Machine-learning estimates, not calculations

Within estimated HSE06, one Cl atom in an interstitial position and Nb occupying one Si site side by side in orthorhombic Si2N2O (remark: shallow levels aren't counted) is found to have an energy of the -1/-2 transition below the conduction band bottom of 1.54 eV.
Within ML-predicted HSE06, the Se_O-Cr_i complex in monoclinic HfO2 (remark: shallow levels aren't counted) is found to have a CBM-referenced depth of ε(+2/+1) of 2.82 eV.
Within estimated HSE06, the Ca-on-Al substitution and Te on the O sublattice side by side in theta-Al2O3 [C2/m] (remark: shallow levels aren't counted) is found to have a ε(0/-1) measured down from the conduction band edge of 3.91 eV.